# Approximate values from a learned model (not calculations)

ML-r2SCAN predicts that Zr$_5$Pt$_3$B (P6$_3$/mcm, #193) has an estimated band gap of 0.00 eV.